# Neural-network predictions for possibly hypothetical materials

| compound | method | remark | density (d) [g/cm³] |
|---|---|---|---|
| amorphous Si44P24Zn20Al12 oxide | ML-r2SCAN+rVV10 | a learned potential made the glass | 2.73 |
| a-Cu-Al-Zr (37 at.% Al and 5 at.% Zr, balance Cu) | ML-r2SCAN | a learned potential made the glass | 6.28 |
| amorphous Sb58Hf42 oxide | ML-r2SCAN+rVV10 | a learned potential made the glass | 7.09 |
| non-crystalline Se-Zr-Te (17 at.% Zr and 10 at.% Te, balance Se) | ML-r2SCAN+rVV10 | a learned potential made the glass | 4.73 |
| non-crystalline Ge-Se-Si (29 at.% Se and 28 at.% Si, balance Ge) | ML-r2SCAN+rVV10 | a learned potential made the glass | 4.25 |
| non-crystalline lanthanum hafnium oxide (La₀.₈₇Hf₀.₁₃O₁.₅₆₅) | ML-r2SCAN+rVV10 | a learned potential made the glass | 6.63 |
| non-crystalline aluminum titanium oxide (Ti/(Al+Ti) = 0.44) | ML-r2SCAN+rVV10 | a learned potential made the glass | 3.56 |
| non-crystalline silicon tantalum oxide (Ta/(Si+Ta) = 0.31) | ML-r2SCAN+rVV10 | a learned potential made the glass | 3.91 |
| amorphous Hf52Si41Al7 oxynitride with 50% N | ML-r2SCAN+rVV10 | a learned potential made the glass | 6.87 |
| amorphous Ta oxynitride with 37% N | ML-r2SCAN+rVV10 | a learned potential made the glass | 8.69 |
| non-crystalline tin zinc hafnium oxide (Zn/(Sn+Zn+Hf) = 0.17, Hf/(Sn+Zn+Hf) = 0.14) | ML-r2SCAN+rVV10 | a learned potential made the glass | 6.91 |
| non-crystalline potassium aluminum zirconium oxide (Al/(K+Al+Zr) = 0.4, Zr/(K+Al+Zr) = 0.19) | ML-r2SCAN+rVV10 | a learned potential made the glass | 3.13 |
| non-crystalline hafnium titanium lanthanum oxide (Ti/(Hf+Ti+La) = 0.42, La/(Hf+Ti+La) = 0.12) | ML-r2SCAN+rVV10 | a learned potential made the glass | 6.85 |
| non-crystalline Te-Hf-Zr-O (cation ratio Te:Hf:Zr = 77:13:10) | ML-r2SCAN+rVV10 | a learned potential made the glass | 5.83 |
| non-crystalline zinc tungsten germanium oxide (W/(Zn+W+Ge) = 0.14, Ge/(Zn+W+Ge) = 0.14) | ML-r2SCAN+rVV10 | a learned potential made the glass | 5.75 |
| amorphous As43Te57 | ML-r2SCAN+rVV10 | a learned potential made the glass | 5.39 |
| non-crystalline Ga-La-O (cation ratio Ga:La = 86:14) | ML-r2SCAN+rVV10 | a learned potential made the glass | 5.39 |
| non-crystalline hafnium titanium magnesium aluminum oxide (Ti/(Hf+Ti+Mg+Al) = 0.2, Mg/(Hf+Ti+Mg+Al) = 0.11, Al/(Hf+Ti+Mg+Al) = 0.06) | ML-r2SCAN+rVV10 | a learned potential made the glass | 7.67 |
| non-crystalline HfSrCaON (28.2 at.% Hf, 7.5 at.% Sr, 3.5 at.% Ca, 47.4 at.% O and 13.4 at.% N) | ML-r2SCAN+rVV10 | a learned potential made the glass | 8.03 |
| non-crystalline Te-Ga (17 at.% Ga, balance Te) | ML-r2SCAN+rVV10 | a learned potential made the glass | 5.54 |
| amorphous La64Hf31Zr5 oxide | ML-r2SCAN+rVV10 | a learned potential made the glass | 7.11 |
| amorphous Ca81Ti13B6 | ML-r2SCAN | a learned potential made the glass | 2.05 |
| amorphous Si65Al20B15 oxide | ML-r2SCAN+rVV10 | a learned potential made the glass | 2.24 |
| non-crystalline boron tellurium oxide (Te/(B+Te) = 0.44) | ML-r2SCAN+rVV10 | a learned potential made the glass | 4.10 |
| amorphous Co63Ta25Ti12 oxide | ML-r2SCAN+rVV10 | a learned potential made the glass | 6.29 |
| non-crystalline Te-As-Se (31 at.% As and 26 at.% Se, balance Te) | ML-r2SCAN+rVV10 | a learned potential made the glass | 5.10 |
| non-crystalline SiZrBCaON (26 at.% Si, 5.3 at.% Zr, 4.1 at.% B, 2.3 at.% Ca, 44.9 at.% O and 17.4 at.% N) | ML-r2SCAN+rVV10 | a learned potential made the glass | 2.91 |
| non-crystalline HfLuAlON (28.2 at.% Hf, 6.9 at.% Lu, 5.2 at.% Al, 29.8 at.% O and 29.8 at.% N) | ML-r2SCAN+rVV10 | a learned potential made the glass | 9.32 |
| non-crystalline Zr-Hf-Te-O (cation ratio Zr:Hf:Te = 48:36:16) | ML-r2SCAN+rVV10 | a learned potential made the glass | 6.81 |
| non-crystalline Te-As-Se (32 at.% As and 15 at.% Se, balance Te) | ML-r2SCAN+rVV10 | a learned potential made the glass | 5.26 |
| non-crystalline HfYAlON (19.5 at.% Hf, 14.6 at.% Y, 7.5 at.% Al, 31 at.% O and 27.5 at.% N) | ML-r2SCAN+rVV10 | a learned potential made the glass | 7.18 |
| amorphous Ta41Hf27In19Al13 oxide | ML-r2SCAN+rVV10 | a learned potential made the glass | 7.70 |